compound, symmetry, theory, K0 [GPa]
tetragonal NiAuTe, "I4/mmm, no. 139", ML-r2SCAN+rVV10, 97